Estimates for ideal, clean interfaces

[ML-r²SCAN+rVV10] rhombohedral CaGa2As2(10-14)/orthorhombic V2MoO8(010) junction: work of separation = 1.62 J/m²
[ML-r²SCAN+rVV10] fcc Ag(111)/hexagonal MoN(10-11) junction: work of separation = 2.14 J/m²